Within ML-r²SCAN, a (111) slab of MgMoIr2 (Fm-3m) is found to have a surface energy γ of 1.7 J m-2. Bi2Sn2ZrSr (P-3m1) was studied in ML-HSE06, where its estimated bandgap equals 0.0 eV. VAsO4F (P4_1) was studied in ML-r2SCAN+U, where its formation energy from the elements equals -2.0 eV per atom. a-Al2O3 covered by crystalline Mo3Ta was studied in ML-r²SCAN (remark: a learned potential made the glass; this method failed a lab check), where its effective work function equals 4.2 eV. the BiGaO3–SrTiO3 heterointerface, pseudomorphic on K0.5Na0.5TaO3(001) was studied in an ML model of a dielectric-dependent hybrid+SOC (remark: this method failed a lab check), where its VBO (BiGaO3 relative to SrTiO3) equals 0.6 eV. Within ML-r2SCAN with HSE06's shift, melt-quenched amorphous In0.66Ba0.24Ga0.06Zr0.04O1.4 (remark: a learned potential made the glass; this method failed a lab check) is found to have an estimated Tauc gap of 2.6 eV. Within ML-r2SCAN+rVV10, melt-quenched amorphous Te0.39As0.34Ge0.27 (remark: a learned potential made the glass) is found to have a formation energy E_f of 0.1 eV per atom. Within ML-r2SCAN with HSE06 band edges, C on P's site in PtSi3P2 (P1) (in the growth that favours it most) (remark: further charges may be stable) is found to have a defect formation energy with E_F halfway between the VBM and CBM of 1.7 eV. The neutral gallium vacancy (V(Ga)) in GaFeCuGeO6 (Cm) (Ga-rich) was studied in ML-r2SCAN+U, where its defect formation energy equals 7.8 eV. Within ML-r²SCAN, Ti25Al7Sn28P2C (Pmmm) is found to have a G of 65 GPa. Lu2Th2UO10 (P-1) was studied in ML-r²SCAN, where its bulk modulus equals 178 GPa. La2Y2SiAg4Te9 (P2/m) was studied in ML-r²SCAN, where its estimated bandgap equals 0.8 eV.